Source of all values: a machine-learned model estimating the named method's output, not calculations or measurements. Some random noise has been added.

The ML-estimated r2SCAN number for the best-site segregation energy of Li at an interstitial site sitting between the Yb film and the Si(111) surface (remark: an idealized interface) is -0.4 eV.
Going by ML-estimated HSE06, the pair stabilization energy (energy saved by combining two neutral defects into a neutral complex) for substitutional Ba on the Ga site and Re occupying one Ga site in adjacent positions in the wurtzite GaN lattice should be about 1.8 eV.
According to ML-estimated r2SCAN, the interfacial work of separation (both surfaces relaxed, impurity retained by the one that binds it more strongly) for the Re(0001)/Hf-ended orthorhombic perovskite-type SrHfO3(010) junction incorporating 3.0 atoms of Al per square nanometre (remark: not checked against measurements) equals 1.54 J/m2.
For a single Sb atom replacing Ge where HfRh meets Ge(001) (remark: an idealized interface), the segregation energy (negative when the best interface site is more stable than a site inside the semiconductor) at the ML-estimated r2SCAN level of theory is -1.2 eV.
If you need the defect binding energy (pair and separate parts all uncharged, positive means bound) for WSe2 (P63/mmc) with a single Sb atom replacing Se sitting right next to an extra W atom between lattice sites, ML-estimated HSE06 gives about 1.11 eV.
When an overlayer of Na(110) on ZrO2(210) (polar orthorhombic hafnia structure) with an amount of F equivalent to 0.89 ML at the buried interface (remark: this method failed a lab check: a work of adhesion's change between two substrates) is treated with ML-estimated r2SCAN+rVV10, the work of separation is 1.4 J/m².
In ML-estimated r2SCAN, the dopant segregation energy associated with the Na interstitial where IrSi meets SiGe(001) (remark: an idealized interface) is -0.67 eV.
Based on ML-estimated r2SCAN, the work of separation (relaxed, with the impurity staying on whichever surface gives the lower energy) for Ag(001) in contact with fluorite-type CoSi2(111) across an interface containing 8.2e14 Cr atoms per square centimetre (remark: not checked against measurements) is estimated at 2.0 J/m2.
The ML-estimated r2SCAN+rVV10 prediction for the work of separation after relaxation of Ta(110) on AlF3(01-12) (rhombohedral trifluoride structure) with 0.42 ML of P where the two meet (remark: this method failed a lab check: a work of adhesion's change between two substrates) is 1.0 J/m2.
Applied to substitutional Sn on the Si site in the interfacial region of ScIn3 (relaxed from COD 1539387)/SiGe(001) (remark: an idealized interface), ML-estimated r2SCAN gives the energy of segregation (dopant at the optimal interface site minus dopant in the semiconductor) as -0.3 eV.
For the relaxed interfacial work of separation of Cr(110) in contact with Sn-ended 211 MAX-type Zr2SnC(0001) across an interface containing 12.2 atoms/nm² of O (remark: this method has passed no lab check, and failed one on pairs that react), ML-estimated r2SCAN+rVV10 yields 1.0 J/m2.
Q: What is the ML-estimated HSE06 pairing energy (isolated neutral defects minus neutral pair, positive if bound) for a defect pair in SiGe, ordered as zinc blende (the real alloy is random) with the Si monovacancy next to substitutional Sn on the Ge site? A: about 1.17 eV.
For the Au_i defect in the first coordination shell of the Zr_i defect in Si (remark: all defects neutral), we find the ML-estimated HSE06 pair binding energy to be 1.9 eV.
For reference, the ML-estimated r2SCAN+rVV10 relaxed work of adhesion for the Ce(111)/Sr-ended orthorhombic perovskite-type SrHfO3(101) junction incorporating 8.3 atoms of C per square nanometre (remark: this method failed a lab check: a work of adhesion's change between two substrates) is 1.45 J/m².
The predicted work of adhesion (energy per area to part the interface into relaxed surfaces, leaving the impurity where the energy is lower) for Ir(111)/rock salt-type SrO(110) with Cl at a dose of 9.8e14 cm^-2 between film and substrate (remark: this method failed a lab check: a work of adhesion's change between two substrates), using ML-estimated r2SCAN+rVV10, is 1.2 J/m².
System: La(111) on HfC(001) (rock salt structure) with 1.3e15 C atoms per square centimetre trapped beneath the film (remark: this method has passed no lab check, and failed one on pairs that react); functional: ML-estimated r2SCAN+rVV10; relaxed work of separation: 1.19 J/m².
